Calculated results with some random noise added

crystal, symmetry, system, theory, remark, result
rock salt MgO, -, "cobalt hopping between interstitial positions, net charge 0, unpaired electrons: 1", approximate DFT (r2SCAN), -, energy barrier for three-dimensional migration 0.37 eV
HfO2, P21/c, "Sr migration by the vacancy mechanism, monoclinic, on Hf's site, paired with a vacancy of Hf, charge -6", approximate DFT (r2SCAN), "The guest and the vacancy have formal charges of one sign, so they may repel, and be kept together only by the definition", migration barrier within the (1 0 0) plane 3.56 eV
rutile GeO₂, -, "nitrogen hopping between interstitial positions, singly negative", approximate DFT (r2SCAN), -, energy barrier for three-dimensional migration 1.71 eV
SnO, P4/nmm, "vanadium migration by the interstitial mechanism, tetragonal, charge +2, unpaired electrons: 3", approximate hybrid DFT (HSE06), -, migration barrier within the (0 0 1) plane 1.07 eV
θ-Al₂O₃, -, "sulfur hopping between interstitial positions, doubly negative", approximate DFT (r2SCAN), -, migration energy barrier along the [0 1 0] direction 1.59 eV